{"compound": "rhombohedral Zn2PoS", "space_group": "R3m, rhombohedral", "method": "ML-r2SCAN", "remark": "without LO-TO splitting", "highest zone-center phonon frequency [cm⁻¹]": 275}
{"compound": "orthorhombic SrCaZnSbAs", "space_group": "Cmc21, orthorhombic", "system": "(100) slab, from the bulk band edges", "method": "ML-HSE06", "ionization potential [eV]": 3.73}
{"compound": "Zn(0001)/single-layer InSe junction", "method": "ML-r²SCAN+rVV10", "unrelaxed work of separation [J/m²]": 0.35}
{"compound": "orthorhombic Ca6Cs5Ga", "space_group": "Cmmm, orthorhombic", "method": "ML-r2SCAN", "estimated band gap [eV]": 0.00}
{"compound": "monoclinic AgCuSb2Se4", "space_group": "P21/c, monoclinic", "system": "Mg substituting for Cu (MgCu)", "method": "ML-HSE06", "remark": "further charges may be stable", "transition level above valence band (+1/0) [eV]": 1.26}
{"compound": "rhombohedral GaPa3O8", "space_group": "R-3m, rhombohedral", "method": "ML-r²SCAN+rVV10", "shear modulus [GPa]": 56}
{"compound": "amorphous Sn62Mo38 oxynitride with 20% N", "method": "ML-r2SCAN", "remark": "a learned potential made the glass", "static dielectric constant": 18.9}
{"compound": "NbC(100)/single-layer ZrNCl junction", "method": "ML-r²SCAN+rVV10 with HSE06 band edges", "remark": "this method failed a lab check", "electron barrier [eV]": 0.06}
{"compound": "monoclinic CaCoN3", "space_group": "C2/m, monoclinic", "method": "ML-r²SCAN and HSE06", "static dielectric constant": 10.9}
{"compound": "triclinic C12H9Br3N2Zn", "space_group": "P-1, triclinic", "method": "ML-HSE06", "estimated band gap [eV]": 3.10}
{"compound": "BaAg2SnS4", "space_group": "I-42m", "system": "(211) surface, from the bulk band edges", "method": "ML-HSE06", "ionization potential [eV]": 5.11}
{"compound": "Sr4MgBeSi4O14", "space_group": "P-4", "method": "ML-r2SCAN", "static dielectric constant": 8.5}
{"compound": "rhombohedral CaSnF6(01-12) on zircon-type GdVO4(110)", "method": "ML-r²SCAN+rVV10", "remark": "this method failed a lab check", "work of separation [J/m²]": 1.02}
{"compound": "cubic CdTe(100)/hexagonal BN(0001) stack", "method": "ML-r²SCAN+rVV10 with HSE06 band edges", "valence offset (film less substrate) [eV]": 1.88}
{"compound": "La5RhSe4", "space_group": "I4/m", "method": "ML-r2SCAN", "resistivity at 300 K [μΩ cm]": 99}
{"compound": "Re2P on Si(111), with segregated Cl", "method": "ML-r²SCAN with HSE06 band edges", "remark": "this method failed a lab check", "electron barrier [eV]": 0.41}